{"compound": "RbTiTaO5", "space_group": "Pnma", "system": "(011) surface", "method": "ML-r2SCAN meta-GGA", "ionisation energy [eV]": 5.60}
{"compound": "orthorhombic V2Mo2O11(010) surface", "space_group": "#31", "method": "ML-r2SCAN meta-GGA", "ionisation energy [eV]": 8.15}
{"compound": "Be2SnO4", "space_group": "R-3", "system": "(11-20) surface", "method": "ML-r2SCAN+rVV10", "ionisation energy [eV]": 7.22}
{"compound": "tetragonal RbBaTaO4(201) surface", "space_group": "#129", "method": "ML-r2SCAN meta-GGA", "ionisation energy [eV]": 4.25}
{"compound": "rhombohedral Ba5HfTi4O15(01-12) surface", "space_group": "#166", "method": "ML-r2SCAN meta-GGA", "ionisation energy [eV]": 5.23}
{"compound": "monoclinic Ni2Mn3O8(100) surface", "space_group": "#12", "method": "ML-r2SCAN meta-GGA", "ionisation energy [eV]": 5.72}
{"compound": "GeNbOI2Cl2F", "space_group": "P1", "system": "(21-3) surface", "method": "ML-r2SCAN+rVV10", "ionisation energy [eV]": 6.58}
{"compound": "monoclinic RbLaCuO3(131) surface", "space_group": "#12", "method": "ML-r2SCAN meta-GGA", "ionisation energy [eV]": 3.63}
{"compound": "NaVO4", "space_group": "Imma", "system": "(001) surface", "method": "ML-r2SCAN+U+rVV10", "ionisation energy [eV]": 6.34}
{"compound": "triclinic NaGeS2(011) surface", "space_group": "#2", "method": "ML-r2SCAN meta-GGA", "ionisation energy [eV]": 5.20}
{"compound": "Sm2AlCrO6", "space_group": "Cm", "system": "(010) surface", "method": "ML-r2SCAN meta-GGA", "remark": "4f levels left out", "ionisation energy [eV]": 5.06}
{"compound": "Rb2AsH", "space_group": "Cmcm", "system": "(111) surface", "method": "ML-r2SCAN meta-GGA", "ionisation energy [eV]": 2.38}
{"compound": "rhombohedral stannous orthophosphate(11-20) surface", "space_group": "#166", "method": "ML-r2SCAN meta-GGA", "ionisation energy [eV]": 6.27}
{"compound": "orthorhombic Zn2SiSe4(100) surface", "space_group": "#62", "method": "ML-r2SCAN meta-GGA", "ionisation energy [eV]": 6.05}
{"compound": "monoclinic K4ZnSeS2(11-1) surface", "space_group": "#14", "method": "ML-r2SCAN meta-GGA", "ionisation energy [eV]": 3.42}
{"compound": "monoclinic Mg7Fe2O9(31-1) surface", "space_group": "#12", "method": "ML-r2SCAN+U+rVV10", "ionisation energy [eV]": 3.32}